# Machine-learning estimates (not first-principles results)

With ML-r²SCAN+rVV10, we obtain for Fm-3m Co2MnSi(110) on a P213 RuGe(110) substrate (remark: this method failed a lab check) a separation work of 3.8 J/m2.
With ML-r²SCAN+rVV10, we obtain for Pm-3m FeCo(110) on an I4/mcm Mo5Si3(100) substrate (remark: this method failed a lab check) a separation work of 4.0 J/m2.
With ML-r²SCAN+rVV10, we obtain for Imma Zn2SnO4(010) [spinel (110)] on an Amm2 BaTiO3(010) substrate (remark: this method failed a lab check) a separation work of 1.9 J/m2.
Calculations on C2/m MgV2O6(001) on a P63/mmc MnBi(10-10) substrate with ML-r²SCAN+rVV10 (remark: this method failed a lab check) yield a separation work of 0.4 J/m2.
Calculations on Pm-3m HfIr3(100) on a F-43m BP(110) substrate, lattice match 2 with ML-r²SCAN+rVV10 (remark: this method failed a lab check) yield a separation work of 4.3 J/m2.
Calculations on Pm-3n W(110) on a C2/c SrAl4O7(100) substrate with ML-r²SCAN+rVV10 (remark: this method failed a lab check) yield a separation work of 1.8 J/m2.
Calculations on Fm-3m SrF2(111) on a Pa-3 PdSb2(100) substrate with ML-r²SCAN+rVV10 (remark: this method failed a lab check) yield a separation work of 0.3 J/m2.
Calculations on P-3m1 BaMg2As2(10-11) on a P-4m2 HgCdTe2(100) [zincblende (110)] substrate with ML-r²SCAN+rVV10 (remark: this method failed a lab check) yield a separation work of 0.5 J/m2.
Calculations on P4/mbm Hf3Si2(100) on a P-3m1 HfS2(0001) substrate with ML-r²SCAN+rVV10 (remark: this method failed a lab check) yield a separation work of 1.8 J/m2.
Calculations on Pmmm KAuO2(001) on an I-42d CuInS2(103) substrate, lattice match 2 with ML-r²SCAN+rVV10 (remark: this method failed a lab check) yield a separation work of 0.4 J/m2.
With ML-r²SCAN+rVV10, we obtain for Fm-3m BaF2(111) on a P21 S2O5(001) substrate (remark: this method failed a lab check) a separation work of 0.2 J/m2.
With ML-r²SCAN+rVV10, we obtain for Pnma PdSi(101) on a P-3m1 HfS2(0001) substrate (remark: this method failed a lab check) a separation work of 0.6 J/m2.